Predictions of a model fitted to DFT for known or invented materials (not simulated directly)

Compound  Symmetry  Functional  Remark  Result
amorphous Sn71In15Ga14 oxide  -  ML-r²SCAN+rVV10  a learned potential made the glass  elastic modulus (E) 127 GPa
amorphous 28.9B2O3–25.6K2O–34.7SiO2–10.7Al2O3 (mol%)  -  ML-DFT-r2SCAN  a learned potential made the glass  static relative permittivity ε_r 5.6
(1 1 1)-oriented NbWIr2 surface  Pmmm, orthorhombic  ML-DFT-r2SCAN  -  surface energy per unit area 2.8 J m⁻²
CrGa2Sb2  Pm, monoclinic  ML-DFT-r2SCAN  -  K_0 54 GPa
amorphous 72.4In2O3–27.6TiO2 (mol%)  -  ML-r²SCAN with HSE06's shift  a learned potential made the glass; this method failed a lab check  predicted E_Tauc 2.7 eV
amorphous Ge11S89  -  ML-r²SCAN+D3  a learned potential made the glass  predicted band gap (tail states excluded) 2.5 eV
Gd2MnPd3As4  P-4m2  ML-DFT-HSE06  -  predicted electronic band gap 0.0 eV
WPd on amorphous SiO2  -  ML-DFT-r2SCAN  a learned potential made the glass  ideal work of separation with unrelaxed surfaces 0.6 J m⁻²